According to ML-r2SCAN meta-GGA, Sb at infinite dilution in ω-Hf has a solution energy relative to the elemental solute of -0.82 eV. At the ML-r2SCAN meta-GGA level, V8NbSn2GdO28 (P-1) (remark: without LO-TO splitting) shows an ω_max(Γ) of 1040 cm-1. According to ML-r²SCAN with HSE06 band edges, the YC2–O-terminated diamond(110) interface (remark: this method failed a lab check) has a Schottky barrier height for electrons of 3.18 eV. At the ML-r²SCAN+D3 level, Al13As25Te3S59 glass (at.%) (remark: a learned potential made the glass) shows a predicted band gap excluding tail states of 1.88 eV. At the ML-HSE06 with spin–orbit coupling level, SiGe (Ge content 50%)/SiGe (Ge content 9.375%), (001) orientation, at the in-plane lattice constant of Si (remark: this method failed a lab check) shows a VBM of Si0.5Ge0.5 relative to Si0.90625Ge0.09375 of 0.43 eV. At the ML-r²SCAN+U level, PtCaBi2O6 (R3) shows a hole effective mass mp* of 3.08 mₑ. According to ML-r2SCAN meta-GGA, the (100) surface of perovskite GaYbO3 (from the bulk band edges) has an ionisation energy of 6.27 eV. At the ML-r²SCAN+rVV10 level, Ga48As11Se41 glass (at.%) (remark: a learned potential made the glass) shows a formation energy of -0.47 eV atom⁻¹.